Surrogate-model predictions for materials that may not exist (not first-principles results):

Ag2CdSnSe3S (space group Pc) / ML-r2SCAN+rVV10 / shear modulus 11.7 GPa